# Values estimated by a neural network for real and hypothetical materials (not simulated directly)

crystal	symmetry	functional	permittivity at 633 nm (ε2)
La₅Ga₂Ag₅	C2/m	ML-r2SCAN	13.7